At the ML-r2SCAN with HSE06 band edges level, a Sc self-interstitial in orthorhombic scandium niobate (space group Pnc2, #30) (under the most favorable growth conditions for the defect) (remark: further charges may be stable) shows a ΔH$_{f}$ (E$_{F}$ = E$_{VBM}$ + E$_{g}$/2) of -0.76 eV. According to ML-r2SCAN+rVV10 with HSE06 band edges, Zr(0001) bonded to ZrSiO$_{4}$(100) has an electron barrier height of 1.57 eV. At the ML-r2SCAN level, a neutral V_S center in CaMoSe2S2 (space group I4mm, #107) (S-rich chemical potentials) shows a formation energy of 1.79 eV. According to ML-r2SCAN with HSE06's shift, amorphous In$_{59}$Ge$_{22}$Te$_{19}$ (remark: a learned potential made the glass; this method failed a lab check) has an estimated Tauc gap of 0.27 eV. At the ML-r2SCAN level, Ge3Hf (space group Fm-3m) shows a formation energy per atom of -0.04 eV atom⁻¹. According to ML-r2SCAN, amorphous (Ta$_{2}$O$_{5}$)$_{0.754}$(BaO)$_{0.246}$ (remark: a learned potential made the glass) has a low-frequency dielectric constant of 18.3. According to ML-r2SCAN+rVV10, amorphous Al74W26 oxynitride with 16% N (remark: a learned potential made the glass) has an E$_{form}$ of -2.59 eV atom⁻¹. According to ML-HSE06 + SOC, the ZnS$_{1-x}$Se$_{x}$ (x = 0.875)–Zn$_{x}$Cd$_{1-x}$S (x = 0.3125) heterointerface grown on In$_{0.5625}$Ga$_{0.4375}$P(001) (remark: this method failed a lab check) has a conduction band offset (Zn$_{0.3125}$Cd$_{0.6875}$S relative to ZnS$_{0.125}$Se$_{0.875}$) of -0.57 eV.